Values estimated by a neural network for known or invented materials (not simulated directly).

GdCoGa2 [Cmmm], Ga and Co on each other's sites, charge: 0; ML-r2SCAN; E_f (close antisite pair) 0.78 eV
Sr2CaBiO6 [C2/m], Sr and Ca on each other's sites, charge: 0; ML-r2SCAN; E_f (close antisite pair) 0.48 eV
CoGe4 [P3_121], Ge and Co on each other's sites, charge: 0; ML-r2SCAN; E_f (close antisite pair) 2.39 eV
Cr2GeO4 [Fddd], Cr and Ge on each other's sites, charge: 0; ML-r2SCAN+U; E_f (close antisite pair) 3.04 eV